Machine-learning estimates, not calculations

Crystal & System & Functional & Remark & E(+/2+) - E$_{VBM}$ [eV] \\
\hline
c-boron nitride & F$_{N}$-Vac$_{B}$ associate & estimated HSE & shallow levels aren't counted & 0.19 \\